Estimates, from a fitted model

For each compound: ML-estimated elastic modulus [GPa]; ML-estimated thermal conductivity [W/(m K)]; ML-estimated melting point [K]; ML-estimated compression modulus [GPa]; ML-estimated formation energy [eV/atom]
TlFe2B2, 190 12 1383 130 -0.04
Ti0.5Ta0.5C, 524 42 3563 290 -0.92
PH6C6N, 13 3.1 463 9 0.07
La0.54Zr0.22V0.24Ir0.15Os0.85, 120 2.3 1843 140 -0.34
Gd2.6Lu0.4NbO7, 190 0.9 2277 140 -3.59
GdAl0.43Si1.57, 130 13 1646 90 -0.68
Zr0.6Ti0.4S2, 62 4.4 1414 40 -1.62
Fe8.02Rh4.98, 170 50 1700 180 -0.14
Ta0.96Nb0.04C, 513 53 4023 340 -0.74
tetragonal Yb2Sm2Ge2N (I4/mmm, #139), 110 1.5 1696 80 -1.11
Mo0.95Cr0.05O0.98, 230 7.7 1801 220 -1.48
cubic Al0.8Co6.32Ba0.528W0.352 (Pm-3m, #221), 150 12 1406 140 -0.05
Sc0.47Yb1.53Si2O7, 190 3.9 2128 160 -3.50
Hf0.09Ti0.91, 120 16 1779 100 -0.04
Zr0.9Nb0.1C, 410 27 3487 230 -1.04
CrN0.291O0.679, 250 11 2057 180 -1.49
Zn1.2Cu0.8, 150 100 970 120 -0.13
Al0.8Mo0.176Co6.32W0.704, 260 18 1512 210 -0.08
SrV4Cu3O12, 260 3.2 1569 220 -2.13
Pb5Au6 (C2/c), 48 23 736 72 -0.07
Nb5SiB2, 370 36 2766 230 -0.70
InCu, 90 78 784 80 -0.07
Ta2Mo3P2O19, 90 3.5 1343 45 -2.40
SiTi2C, 300 38 2329 180 -0.85
Hf0.9Ti0.1SiO4, 280 9 2131 230 -3.49
HfNbTaZrVC5, 450 14 3044 260 -0.83
Rb3Bi2, 17 0.72 806 15 -0.49
Ta0.33Fe0.335Al0.1675Mo0.1675, 260 7.6 1891 220 -0.25
V2Ti2C3O, 400 20 2641 260 -1.23
TiCu2, 150 31 1299 130 -0.11
Hf0.7Ti3.3AlN3, 320 7.0 2434 210 -1.56
Sc0.028Ti0.252Ta0.69V0.03C, 502 26 3421 310 -0.81